crystal; symmetry; system; theory; remark; result
AlN(0001) covered by CuTe; -; -; ML-DFT (r2SCAN); -; specific interfacial energy 1.95 J/m2
orthorhombic Cr6CoRh5; Immm, orthorhombic; -; ML-DFT (r2SCAN); -; Drude plasma energy ħΩ_p 3.94 eV
amorphous Ta–Si–La–O (16.9 at.% Ta, 9.7 at.% Si, 4.7 at.% La and 68.7 at.% O); -; -; ML-DFT (r2SCAN); a learned potential made the glass; formation energy per atom (ΔEf) -3.07 eV per atom
amorphous Sn92La8 oxide; -; -; ML-DFT (r2SCAN); a learned potential made the glass; ε(0) 15.2
Rh(111)/B-terminated TaB2(0001) stack; -; -; ML-r²SCAN+rVV10; this method failed a lab check; work of separation W_sep 4.50 J/m2
trigonal ZnHfN2; P3m1, trigonal; -; ML-DFT (r2SCAN); -; ion-clamped dielectric constant (r²SCAN) 7.44
MgSnN2; Pmc21; -; ML-hybrid DFT (HSE06); -; predicted energy band gap 2.21 eV
solid solution of cadmium in nickel at a temperature of 550 K; -; -; ML-DFT (r2SCAN); -; grain-boundary segregation free energy ΔG_seg -0.73 eV
triclinic K4Dy3InTe6; P1, triclinic; -; ML-DFT (r2SCAN); -; ion-clamped dielectric constant (r²SCAN) 6.63
tetragonal La2Ni6Al; I-42m, tetragonal; -; ML-DFT (r2SCAN); -; bulk modulus 114 GPa
AlGaSb (68.75% Al)/In0.1875Al0.75Ga0.0625As0.25Sb0.75 heterostructure, coherently strained to (001)-oriented InAs; -; -; ML-HSE06 + spin-orbit coupling; this method failed a lab check; CBO (second layer relative to the first layer) -0.03 eV
monoclinic NbCo3As2P2O16; Pm, monoclinic; -; ML-r²SCAN+U; -; hole eff. mass 15.2 m_0
rhombohedral Ni; R-3m, rhombohedral; dilute Au solute; ML-r²SCAN+rVV10; -; enthalpy of dissolution of the solute from its elemental form 0.84 eV
rhombohedral Sn2AlIO6; R3, rhombohedral; -; ML-G0W0 with spin-orbit coupling; -; predicted energy band gap 2.43 eV
a-SiO2/a-HfO2 (oxide layer: 50% Ge + 50% Sc); -; -; ML-DFT (r2SCAN); "a learned potential made the glass; this method failed a lab check; the HfO2 is largely crystalline"; ΔVT -0.090 V
Tl on c-BN(110); -; -; ML-r²SCAN with HSE06 band edges; this method failed a lab check; Schottky barrier height for electrons 1.77 eV